ordered CdTe₀.₅Se₀.₅ (No. 115), nitrogen on the selenium site by ML-HSE06 (remark: further charges may be stable) => E(1-/0) - E_VBM 0.07 eV
Cu1 Mo2 O8 Rb1 (No. 147), vacant copper site by ML-r²SCAN with HSE06 band edges (remark: further charges may be stable) => E(1-/0) - E_VBM 1.66 eV
MgHfO3 (C2/c), Nb on Hf's site by ML-r²SCAN with HSE06 band edges (remark: further charges may be stable) => E(1-/0) - E_VBM 4.96 eV
B4 Ca1 S7 (No. 31), cesium on the sulfur site by ML-HSE06 (remark: further charges may be stable) => E(1-/0) - E_VBM 2.18 eV
Cu2GaAlSe4 (I-42m), Br on Se's site by ML-HSE06 (remark: further charges may be stable) => E(1-/0) - E_VBM 1.38 eV
lutetium oxyorthosilicate (No. 15), interstitial lutetium by ML-HSE06 (remark: further charges may be stable) => E(1-/0) - E_VBM 6.02 eV
C3 La2 N6 (No. 12), interstitial nitrogen by ML-HSE06 (remark: further charges may be stable) => E(1-/0) - E_VBM 2.02 eV
Ca2 O4 Ti1 (No. 62), tin on the titanium site by ML-DD-RSH-CAM (remark: further charges may be stable) => E(1-/0) - E_VBM 6.71 eV